Machine-learning estimates, not calculations

Within surrogate r2SCAN+rVV10, a face-centered cubic Al (111)/CuAu-I-type MnPt (001) stack is found to have a work of separation of 3.95 J/m².